Machine-learning estimates, not calculations

Task: estimate the ML-predicted r²SCAN+rVV10 result for a film of CuInO2(11-20) on Ag2O(110).
Answer: interfacial work of separation 1.58 J m-2

Q: What does ML-predicted r²SCAN+rVV10 give for R-3m LaSb5O12(10-14) on Fm-3m Cs2SnCl6(110)?
A: The interfacial work of separation is 0.35 J m-2.

Task: estimate the ML-predicted r²SCAN+rVV10 result for a film of V3Sb(110) on YB6(110).
Answer: interfacial work of separation 5.51 J m-2

Q: What does ML-predicted r²SCAN+rVV10 give for a film of FeNi3(100) on Na2HgO2(001) (remark: this method failed a lab check: work of separation)?
A: The interfacial work of separation is 0.44 J m-2.

Task: estimate the ML-predicted r²SCAN+rVV10 result for a film of BaNbO3(100) on FeF2(110) (remark: this method failed a lab check: work of separation).
Answer: interfacial work of separation 1.42 J m-2

Q: What does ML-predicted r²SCAN+rVV10 give for a film of Si2CN4(100) on TaRuSb(110)?
A: The interfacial work of separation is 1.68 J m-2.

Q: What does ML-predicted r²SCAN+rVV10 give for a film of Co2MnSi(111) on In(001)?
A: The interfacial work of separation is 2.75 J m-2.

Q: What does ML-predicted r²SCAN+rVV10 give for a film of Ni3P(100) on Ir3Si(110)?
A: The interfacial work of separation is 4.11 J m-2.

Q: What does ML-predicted r²SCAN+rVV10 give for a film of TbMg(100) on ZrB2(0001)?
A: The interfacial work of separation is 4.04 J m-2.

Q: What does ML-predicted r²SCAN+rVV10 give for a film of SrCaSn(001) on Li2PdO2(011)?
A: The interfacial work of separation is 0.78 J m-2.

Task: estimate the ML-predicted r²SCAN+rVV10 result for a film of fcc Co(111) on MgF2(110) (remark: this method failed a lab check: work of separation).
Answer: interfacial work of separation 0.61 J m-2

Q: What does ML-predicted r²SCAN+rVV10 give for a film of NbIr(101) on LaSn3(110)?
A: The interfacial work of separation is 2.63 J m-2.

Q: What does ML-predicted r²SCAN+rVV10 give for I4/mmm MoSi2(110) on P-3m1 Hf2N2S(0001) (remark: this method failed a lab check: work of separation)?
A: The interfacial work of separation is 1.74 J m-2.

Q: What does ML-predicted r²SCAN+rVV10 give for a film of Ta2Ni(211) on fcc Co(100)?
A: The interfacial work of separation is 5.09 J m-2.

Q: What does ML-predicted r²SCAN+rVV10 give for P-6m2 TaN(10-11) on Cmce CoGe2(110)?
A: The interfacial work of separation is 3.8 J m-2.

Task: estimate the ML-predicted r²SCAN+rVV10 result for a film of TeO2(101) on SrMg2Sb2(10-11).
Answer: interfacial work of separation 0.92 J m-2